The numbers that follow are not calculations or measurements: all are machine-learned estimates of what the specified method would give. Some random noise has been added.

For reference, the ML-estimated DFT-HSE06 Eb (neutral pair from neutral constituents, energy released on pairing) for Cd on Si's site next to Nb on N's site in Si2N2O (Cmc21) is 3.18 eV.
In the case of the S_i–F_i center in monoclinic HfO2 (P21/c), the binding energy of the complex (energy released on pairing) for neutral pair from neutral constituents from ML-estimated DFT-HSE06 is 2.1 eV.
When H_i–Na_i in C-type scandium oxide is treated with ML-estimated DFT-HSE06, the binding energy (positive if they attract) (between neutral defects) is about 0.8 eV.
Entry for a vacancy of Se next to interstitial F in 2H-WSe2 (P63/mmc): ML-estimated DFT-HSE06 binding energy of the complex for neutral pair from neutral constituents (energy released on pairing) = about 3.51 eV.
Applied to the Te<sub>O</sub>–Ta<sub>Ge</sub> pair in rutile GeO<sub>2</sub> (P4<sub>2</sub>/mnm, #136), ML-estimated DFT-HSE06 gives the binding energy E<sub>b</sub> for neutral pair from neutral constituents (> 0 is attractive) as -1.3 eV.
Question: For a H_C-W_Si pair in 4H-silicon carbide, what is the Eb (energy released on pairing) for neutral defects in ML-estimated DFT-HSE06? Answer: about 2.0 eV.
